crystal & space group & case & theory & remark & result \\
\hline
Pt$_3$Si on gallium arsenide (110) & - & - & ML-r²SCAN with HSE06 band edges & this method failed a lab check & Φ$_{Bn}$ 0.7 eV \\
Sn$_{0.49}$W$_{0.26}$Si$_{0.25}$O$_{2.26}$ glass & - & - & ML-r²SCAN+rVV10 & a learned potential made the glass & tensile modulus 70 GPa \\
amorphous Mo61Ge39 oxide & - & - & ML-r²SCAN+rVV10 & a learned potential made the glass & energy of formation ΔE$_f$ -2.1 eV/atom \\
trigonal hafnium diselenide (0001)/trigonal CaMg$_2$As$_2$ (0001) interface & - & - & ML-r²SCAN+rVV10 & this method failed a lab check & work of separation 0.5 J m⁻² \\
K$_2$Cu$_2$(SeO$_3$)$_3$ & Pm, No. 6 & - & ML-r²SCAN+U & - & formation enthalpy -1.2 eV/atom \\
NiBe2N2 & R-3m & neutral N vacancy, N-rich & ML-r2SCAN & - & formation energy E$_f$ 2.5 eV \\
TiTe$_4$Cl bilayer & - & - & ML-r²SCAN+rVV10 & this method failed a lab check & work of separation 0.32 J m⁻² \\
chromium (110) on gallium phosphate (01$\bar{1}$2) & - & - & ML-r²SCAN+rVV10 with HSE06 band edges & - & Φ$_{Bn}$ 2.5 eV \\